ML-r2SCAN gives YFe2Zn5 (Immm, No. 71) a largest principal value of ωp of 4.35 eV.
ML-r2SCAN gives Sr2Sc18In9Ag2Sn3 (P-3, No. 147) a largest principal value of ωp of 1.62 eV.
ML-r2SCAN gives BaLa2MgRh (P4/mmm, No. 123) a largest principal value of ωp of 3.00 eV.
ML-r2SCAN predicts that Sr15Mn2Ir4Au15 (P3m1, No. 156) has a largest principal value of ωp of 2.51 eV.
ML-r2SCAN gives BaY4Zn5 (P4/mmm, No. 123) a largest principal value of ωp of 3.97 eV.
ML-r2SCAN predicts that Hf3LaZn2 (P4/mmm, No. 123) has a largest principal value of ωp of 3.63 eV.
ML-r2SCAN+rVV10 gives LaCoSe4 (C2/m, No. 12) a largest principal value of ωp of 3.39 eV.
ML-r2SCAN gives Ba2PdMoTe4 (P2_1/m, No. 11) a largest principal value of ωp of 1.77 eV.
ML-r2SCAN gives Mg4Ni2Pd5Pt5 (Pmmm) a largest principal value of ωp of 5.01 eV.
ML-r2SCAN gives MgAg6Mn8 (Pm) a largest principal value of ωp of 3.39 eV.
ML-r2SCAN gives Ag2Pt7 (P-31m) a largest principal value of ωp of 6.42 eV.
ML-r2SCAN predicts that Ce3Hf4Si3RuPt (Cmmm) has a largest principal value of ωp of 2.49 eV.
ML-r2SCAN predicts that ZrLi9Bi2 (P4/mmm, No. 123) has a largest principal value of ωp of 2.72 eV.
ML-r2SCAN gives Sr5Zn4Rh (P4/mmm) a largest principal value of ωp of 4.63 eV.
ML-r2SCAN gives ordered Hf0.5Ti0.5SnCu (P4mm, No. 99) a largest principal value of ωp of 3.16 eV.
ML-r2SCAN gives Sc3MnGa3Ni7 (R3) a largest principal value of ωp of 3.11 eV.